Surrogate-model predictions

Q: What does ML-estimated r²SCAN+rVV10 give for Pm3̄m ScAl₃ (111) deposited on Fm3̄m Al (110)?
A: The interface separation energy is 1.8 J/m^2.

Q: What does ML-estimated r²SCAN+rVV10 give for P6₃/mmc Ti₂GaN (0001) deposited on P6₃/mmc Tb (0001)?
A: The interface separation energy is 3 J/m^2.

Task: estimate the ML-estimated r²SCAN+rVV10 result for Fm3̄m Pt (111) deposited on Pca2₁ Bi₂MoO₆ (120) (remark: this method failed a lab check: work of separation).
Answer: interface separation energy 1.1 J/m^2

Task: estimate the ML-estimated r²SCAN+rVV10 result for Im3̄m Na (110) deposited on R3̄m SnSb₂Te₄ (0001) (remark: this method failed a lab check: work of separation).
Answer: interface separation energy 0.9 J/m^2

Task: estimate the ML-estimated r²SCAN+rVV10 result for Pnma TiB (210) deposited on Fm3̄m SnTe (100) (remark: this method failed a lab check: work of separation).
Answer: interface separation energy 2 J/m^2

Task: estimate the ML-estimated r²SCAN+rVV10 result for Pnma BaSi₂O₅ (100) deposited on Fm3̄m Na₂O (111).
Answer: interface separation energy 0.6 J/m^2

Q: What does ML-estimated r²SCAN+rVV10 give for Fm3̄m Ag (100) deposited on Pm3̄m YPd₃ (111)?
A: The interface separation energy is 2.5 J/m^2.

Task: estimate the ML-estimated r²SCAN+rVV10 result for P6₃/mmc ScTe (101̄1) deposited on P4/mmm CuAu (001).
Answer: interface separation energy 2.5 J/m^2

Q: What does ML-estimated r²SCAN+rVV10 give for Pm3̄m ErMg (110) deposited on Cmcm DyCl₃ (021) (remark: this method failed a lab check: work of separation)?
A: The interface separation energy is 1.5 J/m^2.

Q: What does ML-estimated r²SCAN+rVV10 give for P63/mmc AlTi4N3(0001) on I4/mmm In(110)?
A: The interface separation energy is 3 J/m^2.

Task: estimate the ML-estimated r²SCAN+rVV10 result for P6₃/mmc Dy (0001) deposited on Fm3̄m YH₂ (111).
Answer: interface separation energy 2 J/m^2

Task: estimate the ML-estimated r²SCAN+rVV10 result for P6₄22 TaSi₂ (0001) deposited on F4̄3m CuI (110) (remark: this method failed a lab check: work of separation).
Answer: interface separation energy 1.3 J/m^2

Q: What does ML-estimated r²SCAN+rVV10 give for I-42m Cu2ZnGeSe4(101) on R-3m RbLuO2(10-14)?
A: The interface separation energy is 0.6 J/m^2.

Task: estimate the ML-estimated r²SCAN+rVV10 result for Im3̄m Ta (110) deposited on R3̄m RbLaSe₂ (0001) (remark: this method failed a lab check: work of separation).
Answer: interface separation energy 0.3 J/m^2

Task: estimate the ML-estimated r²SCAN+rVV10 result for Cmcm Hf₃AlN (001) deposited on Pnma CuSbS₂ (001) (remark: this method failed a lab check: work of separation).
Answer: interface separation energy 2.9 J/m^2

Q: What does ML-estimated r²SCAN+rVV10 give for the Ca (111)/rock salt-structured ZrC (001) interface (remark: this method has passed no lab check, and failed one on pairs that react)?
A: The work of interfacial separation per unit area is 1.7 J/m^2.